| Crystal | Space group | Case | Theory | Remark | Result |
|---|---|---|---|---|---|
| monoclinic CdAg4Si2S7 | Cc, no. 9 | nickel at an interstitial site, in the growth that favours it most | ML-r²SCAN with HSE06 band edges | further charges may be stable | formation energy ΔEf with the Fermi level at the center of the bandgap 1.44 eV |
| cubic BeSe | F-43m, no. 216 | silver at an interstitial site | an ML model of the study of a defect (r²SCAN, against HSE06's band edges) | further charges may be stable | defect formation energy at mid-gap under the most favorable growth conditions 3.62 eV |
| triclinic GaBi25O39 | P1, no. 1 | chromium replacing gallium, in the growth that favours it most | ML-r²SCAN with HSE06 band edges | further charges may be stable | formation energy ΔEf with the Fermi level at the center of the bandgap -0.23 eV |
| Ra2CuZn2P3 | P63/mmc | Ra on Zn's site, in the growth that favours it most | ML-r²SCAN with HSE06 band edges | further charges may be stable | formation energy ΔEf with the Fermi level at the center of the bandgap 2.69 eV |
| Ga7ScO12 | P-1 | Si on Ga's site, in the growth that favours it most | ML-r²SCAN with HSE06 band edges | further charges may be stable | formation energy ΔEf with the Fermi level at the center of the bandgap -1.02 eV |
| monoclinic Al2Cu2TeS3 | C2, no. 5 | hydrogen at an interstitial site | an ML model of the study of a defect (r²SCAN, against HSE06's band edges) | further charges may be stable | defect formation energy at mid-gap under the most favorable growth conditions 1.65 eV |
| tetragonal InZn2AgS4 | I-42m, no. 121 | lithium replacing zinc, in the growth that favours it most | ML-r²SCAN with HSE06 band edges | further charges may be stable | formation energy ΔEf with the Fermi level at the center of the bandgap 0.14 eV |
| Cd2GeSiAs2P2 | P1 | O on As's site, in the growth that favours it most | ML-r²SCAN with HSE06 band edges | further charges may be stable | formation energy ΔEf with the Fermi level at the center of the bandgap 2.26 eV |
| tetragonal Zn7Si7B2As16 | P-4, no. 81 | hydrogen at an interstitial site | an ML model of the study of a defect (r²SCAN, against HSE06's band edges) | further charges may be stable | defect formation energy at mid-gap under the most favorable growth conditions 1.57 eV |
| monoclinic BaGeP2O8 | C2/m, no. 12 | fluorine replacing oxygen, in the growth that favours it most | ML-r²SCAN with HSE06 band edges | further charges may be stable | formation energy ΔEf with the Fermi level at the center of the bandgap 0.77 eV |
| orthorhombic MgBa2As2 | Cmc21, no. 36 | potassium replacing barium, in the growth that favours it most | ML-r²SCAN+rVV10 with HSE06 band edges | further charges may be stable | formation energy ΔEf with the Fermi level at the center of the bandgap 0.46 eV |
| orthorhombic Sc4BaO7 | Pmn21, no. 31 | missing oxygen atom, in the growth that favours it most | ML-r²SCAN with HSE06 band edges | further charges may be stable | formation energy ΔEf with the Fermi level at the center of the bandgap -1.87 eV |
| CdTe | F-43m | interstitial H | an ML model of the study of a defect (r²SCAN, against HSE06's band edges) | further charges may be stable | defect formation energy at mid-gap under the most favorable growth conditions 1.86 eV |
| chalcopyrite SnMgP2 | - | magnesium-on-tin antisite | an ML model of the study of a defect (r²SCAN+rVV10, against HSE06's band edges) | further charges may be stable | defect formation energy at mid-gap under the most favorable growth conditions 1.71 eV |
| In3AlP4 | P-43m | Si on P's site | an ML model of the study of a defect (r²SCAN, against HSE06's band edges) | further charges may be stable | defect formation energy at mid-gap under the most favorable growth conditions 1.01 eV |
| hexagonal MgSr3Sb2O9 | P63/mmc, no. 194 | magnesium-on-strontium antisite, in the growth that favours it most | ML-r²SCAN with HSE06 band edges | further charges may be stable | formation energy ΔEf with the Fermi level at the center of the bandgap 1.73 eV |
| monoclinic InZnAgSe3 | Cm, no. 8 | sodium at an interstitial site | an ML model of the study of a defect (r²SCAN+rVV10, against HSE06's band edges) | further charges may be stable | defect formation energy at mid-gap under the most favorable growth conditions 1.01 eV |
| hexagonal Sc2O2S | P63/mmc, no. 194 | nitrogen replacing sulfur, in the growth that favours it most | ML-r²SCAN with HSE06 band edges | further charges may be stable | formation energy ΔEf with the Fermi level at the center of the bandgap 2.58 eV |
| orthorhombic Bi2ZnCaSr | Cmc21, no. 36 | oxygen replacing bismuth | an ML model of the study of a defect (r²SCAN+rVV10, against HSE06's band edges) | further charges may be stable | defect formation energy at mid-gap under the most favorable growth conditions 2.47 eV |
| orthorhombic Zr3TeO8 | Pca21, no. 29 | fluorine replacing tellurium, in the growth that favours it most | ML-r²SCAN with HSE06 band edges | further charges may be stable | formation energy ΔEf with the Fermi level at the center of the bandgap 1.49 eV |
| orthorhombic In4As3P | Pmm2, no. 25 | chlorine at an interstitial site, in the growth that favours it most | ML-r²SCAN+rVV10 with HSE06 band edges | further charges may be stable | formation energy ΔEf with the Fermi level at the center of the bandgap 2.22 eV |
| monoclinic Al2Te3 | Cc, no. 9 | barium replacing tellurium | an ML model of the study of a defect (r²SCAN, against HSE06's band edges, with one trapped carrier's self-interaction removed) | further charges may be stable | defect formation energy at mid-gap under the most favorable growth conditions 2.88 eV |
| TeO2 | Fdd2 | interstitial Cu, in the growth that favours it most | ML-r²SCAN with HSE06 band edges | further charges may be stable | formation energy ΔEf with the Fermi level at the center of the bandgap 1.44 eV |
| PbAl4O7 | C2/c | Al on Pb's site, in the growth that favours it most | ML-r²SCAN with HSE06 band edges | further charges may be stable | formation energy ΔEf with the Fermi level at the center of the bandgap 2.24 eV |